# Estimates from a network trained on simulations for possibly hypothetical materials

* hexagonal gallium(II) sulfide (0001)/wolframite-type zinc tungstate (110) interface: ML-r2SCAN+rVV10 with HSE06 band edges valence-band edge of the film above that of the substrate 2.75 eV
* I-42d CuInS2(110) on R-3m NaErS2(0001): ML-r2SCAN+rVV10 with HSE06 band edges (remark: 4f levels left out) valence-band edge of the film above that of the substrate -0.58 eV
* P-3m1 SnS2(0001) on R-3 NaBiO3(0001): ML-r2SCAN+rVV10 with HSE06 band edges valence-band edge of the film above that of the substrate -0.15 eV
* P42/mnm GeO2(110) on Pnma BiCuS2(001): ML-r2SCAN+rVV10 with HSE06 band edges valence-band edge of the film above that of the substrate -2.71 eV
* cubic zirconia(110)/B1 magnesium oxide (100) interface: ML-r2SCAN+rVV10 with HSE06 band edges valence-band edge of the film above that of the substrate 0.21 eV
* R-3c AlF3(10-11) on I4/mmm Ba2ZrS4(110): ML-r2SCAN+rVV10 with HSE06 band edges valence-band edge of the film above that of the substrate -5.18 eV
* trigonal magnesium iodide (0001)/tetragonal calcium hydride iodide (001) interface: ML-r2SCAN+rVV10 with HSE06 band edges valence-band edge of the film above that of the substrate -0.09 eV
* Pnnm OsAs2(010) on Pnma CaSnO3(001): ML-r2SCAN+rVV10 with HSE06 band edges valence-band edge of the film above that of the substrate 2.63 eV
* rhombohedral lanthanum aluminate (11-20)/cubic ScNiSb(110) interface: ML-r2SCAN+rVV10 with HSE06 band edges valence-band edge of the film above that of the substrate -4.12 eV
* low-BaSi2O5(100)/orthorhombic Ge2ON2(100) interface: ML-r2SCAN+rVV10 with HSE06 band edges valence-band edge of the film above that of the substrate 1.97 eV
* rhombohedral boron subarsenide (01-12)/tetragonal AlInP2(001) [zincblende (100)] interface: ML-r2SCAN+rVV10 with HSE06 band edges valence-band edge of the film above that of the substrate -0.47 eV
* tetragonal tin dioxide (100)/h-YInO3(10-10) interface: ML-r2SCAN+rVV10 with HSE06 band edges valence-band edge of the film above that of the substrate -0.74 eV
* Fm-3m CaF2(110) on C2/c Bi2Se3O10(110), fit 2: ML-r2SCAN+rVV10 with HSE06 band edges valence-band edge of the film above that of the substrate -1.62 eV
* tetragonal silver indium sulfide (110)/cubic cesium auride (110) interface: ML-r2SCAN+rVV10 with HSE06 band edges valence-band edge of the film above that of the substrate -0.68 eV
* Fm-3m Na2Te(111) on Fm-3m Mg2Ge(111): ML-r2SCAN+rVV10 with HSE06 band edges valence-band edge of the film above that of the substrate -2.12 eV
* matlockite-type barium hydride chloride (101)/orthorhombic strontium pyrotantalate (010) interface, coincidence cell 2: ML-r2SCAN+rVV10 with HSE06 band edges valence-band edge of the film above that of the substrate 1.37 eV
* orthorhombic lanthanum gallate (110)/tetragonal thorium oxytelluride (001) interface: ML-r2SCAN+rVV10 with HSE06 band edges valence-band edge of the film above that of the substrate -1.97 eV
* tetragonal barium titanate (100)/tetragonal calcium hydride iodide (001) interface: ML-r2SCAN+rVV10 with HSE06 band edges valence-band edge of the film above that of the substrate 0.18 eV
* orthorhombic tin tungstate (010)/monoclinic magnesium metavanadate (001) interface: ML-r2SCAN+rVV10 with HSE06 band edges valence-band edge of the film above that of the substrate 2.10 eV
* rhombohedral Sr3P2O8(0001)/rhombohedral KTbS2(10-11) interface: ML-r2SCAN+rVV10 with HSE06 band edges (remark: 4f levels left out) valence-band edge of the film above that of the substrate -0.36 eV
* L-Mg2NF(001)/cubic indium arsenide (111)A interface: ML-r2SCAN+rVV10 with HSE06 band edges valence-band edge of the film above that of the substrate -1.52 eV
* tetragonal Sr3Ti2O7(001)/hexagonal zinc oxide (10-10) interface: ML-r2SCAN+rVV10 with HSE06 band edges valence-band edge of the film above that of the substrate -0.21 eV
* orthorhombic barium iodide (101)/orthorhombic Y3TaO7(100) interface: ML-r2SCAN+rVV10 with HSE06 band edges valence-band edge of the film above that of the substrate 0.83 eV
* cubic boron arsenide (111)B/trigonal GST(0001) interface: ML-r2SCAN+rVV10 with HSE06 band edges valence-band edge of the film above that of the substrate 0.06 eV